A fitted model's guesses.

Sr2MnAs2 (space group C222), at 300 K
functional: ML-r²SCAN+rVV10
lattice thermal conductivity without isotope scattering: 2.7 W/m-K

Li3MgH5 (space group Pbcn)
functional: ML-DFT (r2SCAN)
r2SCAN-BTE orientationally averaged lattice thermal conductivity at 300 K in the isotopically pure limit: 5 W/m-K

Ba2AuGaO5 (space group P21), at 300 K
functional: ML-DFT (r2SCAN)
lattice thermal conductivity without isotope scattering: 1.8 W/m-K

TmSc3O6 (space group Ia-3), at 300 K
functional: ML-DFT (r2SCAN)
lattice thermal conductivity without isotope scattering: 10 W/m-K

Sr7CaMg8As7P (space group P212121), T/K = 300
functional: ML-DFT (r2SCAN)
lattice thermal conductivity without isotope scattering: 1.9 W/m-K

MnBeS2 (space group P-4m2), temperature: 300
functional: ML-r²SCAN+rVV10
r2SCAN-BTE orientationally averaged lattice thermal conductivity at 300 K in the isotopically pure limit: 29 W/m-K

LiNdTiO4 (space group P4/nmm), T/K = 300
functional: ML-DFT (r2SCAN)
lattice thermal conductivity without isotope scattering: 6 W/m-K

YMgAlSe4 (space group Imma), temperature: 300
functional: ML-r²SCAN+rVV10
r2SCAN-BTE orientationally averaged lattice thermal conductivity at 300 K in the isotopically pure limit: 5 W/m-K